Na2O8V3 [P4bm, no. 100] / ML-DFT-r2SCAN / elastic shear modulus: 26.2 GPa
P2SiSr(001) [P2_12_12_1, no. 19], from the bulk band edges / ML-r2SCAN+rVV10 / valence band maximum below the vacuum level: 4.70 eV
BaPd2Bi [Pnma] / ML-DFT-r2SCAN / E_form: -0.67 eV/atom
MnW on amorphous HfO2 / ML-DFT-r2SCAN (remark: a learned potential made the glass; this method failed a lab check) / effective work function: 3.96 eV
NaCa2Mn2V3O12 [I41/acd], (001) surface, from the bulk band edges / ML-DFT-HSE06 / valence band maximum below the vacuum level: 6.07 eV
film of B1 NdS(100) on orthorhombic Cr3C2(001) / ML-r2SCAN+rVV10 (remark: this method failed a lab check) / ideal work of separation (W_sep): 2.05 J m⁻²
Ca3PdSi3 [Cmcm] / ML-DFT-r2SCAN / plasma energy: 2.73 eV
AsSbSe4 [P2_1, no. 4], Sn-for-Sb substitution (SnSb) / an ML model of the study of a defect (r2SCAN, against HSE06's band edges, with one trapped carrier's self-interaction removed) (remark: further charges may be stable) / E_f(defect) at EF = (EV + EC)/2 for the most favorable chemical potentials: 0.41 eV
O5Pt2Se(010) [C222_1, no. 20] / ML-r2SCAN+rVV10 / γ_surf: 0.67 J m⁻²
Se2SrY [P4/mmm, no. 123] / ML-r2SCAN+rVV10 / compression modulus: 66 GPa
IrMg4O6 [R-3c, no. 167] / ML-DFT-r2SCAN (remark: without LO-TO splitting) / top zone-centre optical mode: 681 cm⁻¹
hexagonal AgCoO2(0001) contacted by cubic Ir(110) / ML-r2SCAN+rVV10 with HSE06 band edges (remark: this method failed a lab check) / n-type Schottky barrier: 1.52 eV
antiferroelectric PbZrO3(001)/cubic AlAs(110) heterointerface / ML-r2SCAN+rVV10 with HSE06 band edges / valence band offset (PbZrO3 relative to AlAs): -2.20 eV
K8Li8Zr7SiF48 [P312] / ML-PBE0 / predicted energy band gap: 9.36 eV
NaO4PZn [P2_1/c, no. 14], Ce-for-Na substitution (CeNa), under the most favorable growth conditions for the defect / ML-r2SCAN with HSE06 band edges (remark: further charges may be stable) / formation energy with the Fermi level at midgap: 0.97 eV
Sc3Mo on amorphous SiO2 / ML-DFT-r2SCAN (remark: a learned potential made the glass) / unrelaxed interfacial separation energy per unit area: 3.53 J m⁻²